The ML-estimated maximum zone-centre phonon frequency characteristic of Hf13S24 [P-1] is 340 cm⁻¹.
The ML-estimated atomic volume characteristic of CeS<sub>0.92</sub>Se<sub>0.08</sub>F is 18.92 Å³/atom.
The ML-estimated refractive index characteristic of LiBrO<sub>3</sub> is 1.7.
The ML-estimated electron effective mass characteristic of ordered Al<sub>0.25</sub>Ga<sub>0.75</sub>P is 0.438 m0.
The ML-estimated band gap energy characteristic of Ag<sub>2</sub>AlSmS<sub>4</sub> is 2.62 eV.
The ML-estimated shear modulus characteristic of SrMgC2O6 is 39.4 GPa.
The ML-estimated band gap energy characteristic of CoSb<sub>2</sub>Se is 0.26 eV.
The ML-estimated atomic volume characteristic of Rb3EuB12Rh3S12I is 21.9 Å³/atom.
The ML-estimated band gap energy characteristic of Li<sub>0.95</sub>MgNi<sub>0.05</sub>Bi is 0.39 eV.
The ML-estimated band gap energy characteristic of Cd<sub>2</sub>SiS<sub>4</sub> (P2<sub>1</sub>/m, #11) is 3.02 eV.
The ML-estimated compression modulus characteristic of GeIr<sub>2</sub>F<sub>8</sub> is 35 GPa.
The ML-estimated elastic constant c12 characteristic of Mg0.3Zn0.7Cl2 is 13.2 gigapascals.